Sr₂PtNi (R3m) by ML-r²SCAN+rVV10 → atomization energy per atom 4.16 eV per atom
In₁₆MoRh₄W (Pc) by ML-DFT (r2SCAN) → solar absorptance at zero transmittance 39.7 %
Ge3O3N2 (Cmcm) by ML-r²SCAN shifted to the HSE06 gap → photon energy at which the direct absorption coefficient reaches 10 μm⁻¹ 5.20 eV
Cu₆Na (R3̄m) by ML-DFT (r2SCAN) → solar absorptance at zero transmittance 22.8 %